Machine-learning estimates for materials that may not exist (not simulated directly).

At the ML-r2SCAN level, triclinic AlGaAg2Se3S (P-1, triclinic) shows a predicted E_gap of 1.5 eV.